Estimates, from a fitted model

# ML-estimated Young's modulus E [gigapascals]; ML-estimated thermal conductivity k [W/(m K)]; ML-estimated energy of formation [eV/atom]; ML-estimated melting point [kelvin]; ML-estimated atomic volume [Å^3]
Ta0.38Mn2.62 is 214, 10.2, -0.08, 1700, 12.82
ferric sulfide is 95, 5.1, -0.54, 1200, 15.86
MnZn2 is 120, 24.5, -0.09, 1200, 14.52
HfN2 is 453, 23.6, -1.31, 2400, 9.93
Nb2In0.84Sn0.16C is 234, 18.4, -0.47, 2100, 15.66
PrScRe4Pb2O15 is 147, 1.92, -2.11, 1400, 13.25
Ga0.61Ru0.023Ni0.437Co0.93 is 174, 23.0, -0.26, 1300, 11.78
YbY3C is 82, 2.54, -0.33, 1600, 26.2
Ti0.97V0.03N is 459, 46.0, -1.77, 3100, 9.59
GaCu(ZrN)4 is 256, 11.6, -1.44, 2000, 12.98
Ti0.9Nb0.1B2 is 563, 85, -1.06, 3400, 8.69
AlHf3CN is 300, 17.5, -1.17, 2700, 14.57
P0.6As0.4 is 55, 12.3, -0.03, 920, 20.6
Zr2Pt is 98, 9.3, -0.83, 1900, 20.0
SnW is 214, 14.2, 0.15, 1900, 19.20
In0.9Pb0.1 is 18.9, 31.7, -0.05, 420, 26.3
Ti6Co4Ge8C is 220, 4.85, -0.56, 1500, 14.09
P4/nmm KMn0.98Co0.02As is 46.0, 4.31, -0.57, 1200, 24.8
Ni3.04Al0.88Ta0.072P0.008 is 216, 21.7, -0.40, 1500, 11.42
I41/a LiY0.75Bi0.25F4 is 84, 2.15, -3.64, 1100, 12.31
Y2GaFe9 is 146, 10.0, -0.16, 1600, 14.75
NdHo2NbO7 is 193, 0.89, -3.63, 2300, 13.46
HfZrTaBeNbC5 is 428, 19.8, -0.79, 3100, 11.15
PrAgGe is 116, 1.90, -0.68, 1600, 22.2
Fe2Al0.95Au0.05B2 is 267, 17.6, -0.35, 1600, 9.32
HfFe1.98Mn0.02Si2 is 258, 5.3, -0.61, 1900, 13.41
Ti0.78Hf0.22N is 445, 44.7, -1.82, 3100, 10.12
Nb7Co4.8Fe1.2 is 214, 9.9, -0.15, 1600, 14.55
CeMg2 is 47.8, 12.1, -0.12, 1000, 28.0
Ta0.98Nb0.02C0.98 is 511, 56, -0.75, 4100, 10.98
BaH6N4O6 is 23.4, 1.31, -0.70, 500, 10.82
ZrSe5 is 32.3, 2.14, -0.77, 950, 25.7